Estimates from a network trained on simulations for possibly hypothetical materials:

When HgCdTe₂(001) (P4̄m2) [zincblende (100)] with a PbS(100) (Fm3̄m) overlayer is calculated with ML-r²SCAN+rVV10 with HSE06 band edges, the conduction offset (film less substrate) is 0.28 eV.
We ran ML-r2SCAN on Sn2PdAu2 [P3m1] and found that its width of hyperbolic range is 0.000 eV.
When monoclinic Na₄Ga₃Si₃S₁₂Br [C2/c] is calculated with ML-r2SCAN, the widest phonon gap is 72 cm-1.
When orthorhombic Ti₃Nb₃Pt₄ [Amm2] is calculated with ML-r2SCAN, the least unscreened plasma energy over polarisations is 2.17 eV.
We ran ML-r2SCAN on hexagonal Ba₃Hf₂Zr₄In₃Cu₆S₁₄ [P6̄m2] and found that its mean interband ε2 from 800 to 2500 nm is 7.5.
We ran ML-r2SCAN on Ni2CoO3 [Imm2] and found that its largest atomic moment is 2.31 μB.
We ran ML-r2SCAN on orthorhombic CaIn₄O₇ [Pmn2₁] and found that its largest longitudinal d is 29.9 pC/N.
We ran ML-r²SCAN+rVV10 on monoclinic La₃InIr [P2₁/m] (remark: probably metallic, and in good metals electrons carry most of the heat) and found that its minimum lattice thermal conductivity is 0.328 W/(m K).